Formula & Space group & System & Theory & Remark & Result \\
\hline
Fe2B/Ge(001) & - & - & ML-r2SCAN & - & specific interfacial energy 2.50 J/m2 \\
CoGe2Ni9 & P4/mmm & (201) face & ML-r2SCAN & - & H adsorption energy (r2SCAN) -0.84 eV \\
amorphous SiO2/HfO2 interface modified by an oxide layer of 50 at.% Ge and 50 at.% Zr on a cation basis & - & - & ML-r2SCAN & a learned potential made the glass; this method failed a lab check; the HfO2 is largely crystalline & V_t shift -0.083 V \\
Re/Si(110) & - & - & ML-r2SCAN & - & specific interfacial energy 0.93 J/m2 \\
monoclinic Te2O5(001)/rhombohedral RbDyO2(10-14) & - & - & ML-r2SCAN+rVV10 & this method failed a lab check & interfacial work of separation 0.86 J/m2 \\
C16H32In2N4 & P-1 & - & ML-r2SCAN+rVV10 & - & predicted VBM–CBM gap 3.47 eV \\
CuLa3O6 & Cmc21 & - & ML-r2SCAN & without LO-TO splitting & ω_max(Γ) 579 cm-1 \\
In0.1875Al0.8125Sb/AlSb heterojunction, strained to InP (001) & - & - & ML-HSE06 + spin-orbit coupling & this method failed a lab check & conduction band offset E_c(AlSb) − E_c(In0.1875Al0.8125Sb) 0.01 eV \\